Values estimated by a neural network for known or invented materials (not simulated directly):

rhombohedral Ir2Si3S3 in No. 148, (0001) slab, from the bulk band edges by ML-HSE06 => ionization potential 5.6 eV
orthorhombic SnAu2CaS4 in No. 23, (010) slab, from the bulk band edges by ML-r2SCAN => ionization potential 5.9 eV
orthorhombic VCa2N3 in No. 64, (010) slab, from the bulk band edges by ML-r2SCAN => ionization potential 2.9 eV
orthorhombic ordered Hg0.5Zn0.5Te in No. 26, (010) slab, from the bulk band edges by ML-r2SCAN => ionization potential 5.1 eV
monoclinic Be2Rb4Cs2O5 in No. 12, (20-1) slab, from the bulk band edges by ML-HSE06 => ionization potential 2.8 eV
monoclinic Mo13Ag12Co3Ba6O33 in No. 15, (100) slab, from the bulk band edges by ML-HSE06 => ionization potential 3.7 eV
tetragonal Sb2O3 in No. 114, (100) slab, from the bulk band edges by ML-HSE06 => ionization potential 6.0 eV
monoclinic Mg2CdTe3 in No. 9, (010) slab, from the bulk band edges by ML-r²SCAN+rVV10 => ionization potential 6.0 eV
Fe15O16 in C2/m, (20-1) surface, from the bulk band edges by ML-r2SCAN => ionization potential 4.1 eV
tetragonal Be4MgTe5 in No. 82, (103) slab, from the bulk band edges by ML-r²SCAN+rVV10 => ionization potential 5.6 eV
monoclinic Ag3RbSe2 in No. 12, (20-1) slab, from the bulk band edges by ML-r²SCAN+rVV10 => ionization potential 4.3 eV
orthorhombic VOF3 in No. 19, (101) slab, from the bulk band edges by ML-r²SCAN+U => ionization potential 10.3 eV
Ra3O4 in Pbam, (100) surface, from the bulk band edges by ML-r2SCAN => ionization potential 3.0 eV
orthorhombic InPb2SbSe5 in No. 36, (010) slab, from the bulk band edges by ML-HSE06 => ionization potential 5.5 eV
orthorhombic PS3 in No. 63, (131) slab, from the bulk band edges by ML-r²SCAN+rVV10 => ionization potential 5.9 eV
trigonal FrSbAs2O8 in No. 147, (10-10) slab, from the bulk band edges by ML-r2SCAN => ionization potential 8.8 eV
Pb2Ti4O9F2 in C2/m, (110) surface, from the bulk band edges by ML-r2SCAN => ionization potential 6.5 eV
orthorhombic ZnCu2GeS4 in No. 31, (010) slab, from the bulk band edges by ML-HSE06 => ionization potential 5.6 eV
triclinic AlPO4 in No. 2, (011) slab, from the bulk band edges by ML-r2SCAN => ionization potential 8.9 eV
triclinic ordered Bi2Se0.75S2.25 in No. 2, (01-1) slab, from the bulk band edges by ML-r²SCAN+rVV10 => ionization potential 5.6 eV
tetragonal CuNaTe in No. 129, (100) slab, from the bulk band edges by ML-HSE06 => ionization potential 4.1 eV
orthorhombic In4Bi2O9 in No. 55, (100) slab, from the bulk band edges by ML-HSE06 => ionization potential 5.8 eV
orthorhombic AlNa2KO3 in No. 62, (203) slab, from the bulk band edges by ML-HSE06 => ionization potential 4.6 eV
rhombohedral GeSiAs in No. 166, (01-15) slab, from the bulk band edges by ML-HSE06 => ionization potential 4.8 eV